# Properties predicted by machine learning for real and hypothetical materials (not simulated directly)

Q: What does ML-r2SCAN meta-GGA give for Ra2SrZr3O9 (Cmm2)?
A: The density of states effective mass of holes is 6.2 m_0.